ML-r²SCAN gives intermetallic Mg6Ti3Al8Ga18 (#15) a shear wave velocity of 2.95 km s⁻¹. ML-r²SCAN gives SrPtAl2 (Fm-3m) a shear wave velocity of 2.19 km s⁻¹.